Estimates for ideal, clean interfaces

{"formula": "CsCl-type NdHg (110) deposited on tetragonal TaMoN (001)", "xc": "ML-r2SCAN+rVV10", "W_sep [J m⁻²]": 1.7}
{"formula": "tetragonal CuGaSe2 (101) deposited on cubic TlBr (110)", "xc": "ML-r2SCAN+rVV10", "W_sep [J m⁻²]": 0.4}
{"formula": "orthorhombic TlI (111) deposited on rock-salt TmN (100)", "xc": "ML-r2SCAN+rVV10", "W_sep [J m⁻²]": 0.5}
{"formula": "spinel MgSc2S4 (110) deposited on cubic KCl (110)", "xc": "ML-r2SCAN+rVV10", "W_sep [J m⁻²]": 0.6}